Estimated by a model fitted to DFT

Q: What does ML-estimated r2SCAN+rVV10 give for P4$_{2}$/nmc ZrO$_{2}$ (001) grown on F$\bar{4}$3m BN (110)?
A: The interface separation energy is 2.76 J/m².

Q: What does ML-estimated r2SCAN+rVV10 give for P6$_{3}$/mmc Hf (0001) grown on P2$_{1}$/m HfTe$_{3}$ (001)?
A: The interface separation energy is 2.4 J/m².

Task: estimate the ML-estimated r2SCAN+rVV10 result for Cmcm V$_{2}$B$_{3}$ (010) grown on Cmcm CaPtO$_{3}$ (011) (remark: this method failed a lab check: work of separation).
Answer: interface separation energy 4.83 J/m²

Q: What does ML-estimated r2SCAN+rVV10 give for P63/mmc V2AlC(0001) on Pmmn Ag3Sn(100)?
A: The interface separation energy is 3.5 J/m².

Q: What does ML-estimated r2SCAN+rVV10 give for P6$_{3}$/mmc Nb$_{2}$AlC (0001) grown on P2$_{1}$3 CoSi (111)?
A: The interface separation energy is 5.16 J/m².

Task: estimate the ML-estimated r2SCAN+rVV10 result for Pa$\bar{3}$ PdAs$_{2}$ (110) grown on Fm$\bar{3}$m Al (110).
Answer: interface separation energy 1.92 J/m²

Q: What does ML-estimated r2SCAN+rVV10 give for Cmcm TiSi$_{2}$ (010) grown on P4$_{2}$/n Nb$_{3}$Si (100)?
A: The interface separation energy is 3.97 J/m².

Q: What does ML-estimated r2SCAN+rVV10 give for Pbcn Mo$_{2}$C (101) grown on I4/mcm Ta$_{2}$B (101)?
A: The interface separation energy is 4.88 J/m².

Q: What does ML-estimated r2SCAN+rVV10 give for P63/mmc Zr(10-10) on Fm-3m TaN(100)?
A: The interface separation energy is 3.88 J/m².

Q: What does ML-estimated r2SCAN+rVV10 give for P4$_{2}$/mnm RuO$_{2}$ (100) grown on P$\bar{4}$2$_{1}$m BaTe$_{3}$ (100) (remark: this method failed a lab check: work of separation)?
A: The interface separation energy is 1.02 J/m².

Q: What does ML-estimated r2SCAN+rVV10 give for R$\bar{3}$m Bi$_{2}$Te$_{2}$Se (0001) grown on P6$_{3}$/mmc Zr$_{2}$N$_{2}$S (0001)?
A: The interface separation energy is 0.33 J/m².

Task: estimate the ML-estimated r2SCAN+rVV10 result for Im$\bar{3}$m Ta (110) grown on Pnma PrScO$_{3}$ (001) (remark: this method failed a lab check: work of separation).
Answer: interface separation energy 2.45 J/m²